Rough figures, taken from calculations and perturbed at random

{"formula": "polar orthorhombic HfO2", "sg": "Pca21", "case": "Sr on Hf's site next to Zr on Hf's site", "xc": "approximate HSE06", "energy released by the reaction Sr_Hf(-2) + Zr_Hf(0) → Sr_Hf–Zr_Hf(-2) [eV]": 0.06}